Predictions of a model fitted to DFT for possibly hypothetical materials (not simulated directly):

formula, space group, case, theory, remark, result
BaLaCuThS5, Fmmm, (101) surface, ML-r2SCAN meta-GGA, -, ionisation energy 5.2 eV
Zr3Mg2N5, Immm, -, "ML-r2SCAN, quasi-harmonic to first order", -, r2SCAN-calculated average linear thermal expansivity at T = 300 K 8 ppm/K
"amorphous scandium silicon titanium oxide (Si/(Sc+Si+Ti) = 0.33, Ti/(Sc+Si+Ti) = 0.13)", -, -, an ML model of a learned potential, -, density ρ 3.3 g/cm^3
HgSHCl, P212121, -, ML-HSE06 hybrid DFT, -, high-frequency dielectric constant ε∞ 4.2
Ca2SiGeAs4P11, C2/m, calcium-site strontium (Sr_Ca), ML-r2SCAN with HSE06 band edges, further charges may be stable, transition level ε(1+/0) measured from the VBM 0.0 eV
CaZn4O5, R3m, -, ML-r2SCAN+U, -, bulk modulus K 129 GPa
InNiPd6, C2/m, -, ML-r2SCAN meta-GGA, -, predicted VBM–CBM gap 0.0 eV
"amorphous silicon yttrium magnesium oxide (Y/(Si+Y+Mg) = 0.2, Mg/(Si+Y+Mg) = 0.13)", -, -, an ML model of a learned potential, -, density ρ 2.9 g/cm^3
amorphous La-Sc-O (cation ratio La:Sc = 61:39), -, -, ML-r2SCAN+rVV10, a learned potential made the glass, formation energy per atom -3.7 eV/atom
AgPt3Ba8, R-3m, "diffusion of interstitial platinum, path: the easiest", ML-r2SCAN on a learned potential's paths, -, diffusion energy barrier 0.7 eV
Mn5CP2, I41/amd, -, ML-r2SCAN meta-GGA, -, plasma energy ħω_p 2.1 eV
Zn2Na4Po3Te, P1, -, ML-HSE06 hybrid DFT, -, predicted VBM–CBM gap 1.5 eV
Si9Ge6N20, P31c, at 300 K, ML-r2SCAN meta-GGA, -, phonon thermal conductivity of the isotopically pure crystal 60 W/(m·K)
amorphous Se39Ge15Te46, -, -, ML-r2SCAN+rVV10, a learned potential made the glass, E-modulus 16 GPa
ScY3O6, R-3, yttrium-site magnesium (Mg_Y), ML-r2SCAN with HSE06 band edges, further charges may be stable, transition level ε(0/1-) measured from the VBM 1.2 eV
manganese, Im-3m, dilute-limit Sn incorporation, ML-r2SCAN meta-GGA, -, heat of solution ΔH_sol from the pure element 0.0 eV
Ta3WB4, Amm2, -, ML-r2SCAN meta-GGA, -, plasma energy ħω_p 5.6 eV
TiCuBaTe3, P21/m, -, ML-r2SCAN+rVV10, -, hole effective mass 1.5 m₀
"KNbO3/LaSc0.5Lu0.5O3, strained to Ba0.5Pb0.5Sn0.5Ti0.5O3 (001)", -, -, an ML model of a dielectric-dependent hybrid + SOC, this method failed a lab check, conduction band offset (LaSc0.5Lu0.5O3 relative to KNbO3) 3.6 eV
Fd-3m Gd2Sn2O7(110) on F-43m BN(110), -, -, ML-r2SCAN+rVV10 with HSE06 band edges, 4f levels left out, valence band offset (Gd2Sn2O7 relative to BN) -1.1 eV
"amorphous HfSiON (20.3 at.% Hf, 18.7 at.% Si, 26.8 at.% O and 34.1 at.% N)", -, -, ML-r2SCAN meta-GGA, a learned potential made the glass, static dielectric constant 15
Cu6Cs2P5, I4/mmm, (213) surface plane, ML-r2SCAN meta-GGA, -, ΔE_F* (r2SCAN) -1.2 eV
Li3As (10-10) on a HfSe2 (0001) substrate, -, -, ML-r2SCAN+rVV10 with HSE06 band edges, -, valence band offset (Li3As relative to HfSe2) 0.7 eV
Na3OsO5, P3121, -, ML-PBEsol+U, -, εs 10
KLiS2, P-1, (100) surface plane, ML-r2SCAN+rVV10, -, ionisation energy 4.1 eV
DySbO4, Pbcn, -, ML-HSE06 hybrid DFT, 4f levels left out, predicted VBM–CBM gap 4.6 eV
Mg3Zr4Si2, Amm2, (001) surface, ML-r2SCAN meta-GGA, -, surface energy σ 0.9 J/m^2
amorphous Ge26Si18Te47Se9, -, -, an ML model of a learned potential, -, density ρ 4.6 g/cm^3
Sc2RaTe4, Cmcm, -, ML-r2SCAN meta-GGA, -, enthalpy of formation -1.6 eV/atom
AgSrTeBr, R-3m, -, ML-r2SCAN+rVV10, -, hole effective mass 1.5 m₀
SnTiNi2, Fm-3m, "Ti–Sn antisite pair, charge: 0", ML-r2SCAN meta-GGA, -, swap energy ΔE_swap for two nearby atoms 1.6 eV
SnKPS4, P21, -, ML-r2SCAN+rVV10, without LO-TO splitting, highest phonon wavenumber at q = 0 (without LO–TO splitting) 570 cm^-1